RuAl(110)–ScN(001) (rock salt type) interface / ML-r2SCAN+rVV10 with HSE06 band edges / n-type Schottky barrier height -0.18 eV
Bi₂O₇Si₂ [P1̄], (Bi_Si + Si_Bi) defect complex, charge: 0 / ML-r²SCAN / ΔE for site exchange of a nearby atom pair 2.61 eV
Sb₄₂Ga₄₁Ge₁₇ glass / ML-r2SCAN with HSE06's shift (remark: a learned potential made the glass; this method failed a lab check) / estimated Tauc gap energy ET 0.39 eV
Ca3As2 [Ia-3] / ML-r2SCAN+rVV10 / bulk modulus 40.0 GPa
AgInS₃Zn [Cm], Zn-on-Ag antisite defect / ML-HSE (remark: further charges may be stable) / (0/+) donor level above the valence band 1.50 eV
KNbO₃/CaZrO₃ heterostructure on SrSnO₃(001) / an ML model of a dielectric-dependent hybrid + spin-orbit coupling (remark: this method failed a lab check) / band offset CBM(second layer) − CBM(first layer) 2.75 eV
Mg₂O₅Sb₂ (101) [P2₁/m] / ML-r²SCAN / E_vac − E_VBM 5.62 eV
spinel AgIn₅S₈, Br dopant on a S site / ML-r2SCAN with HSE06 band edges (remark: further charges may be stable) / (0/+) donor level above the valence band 0.90 eV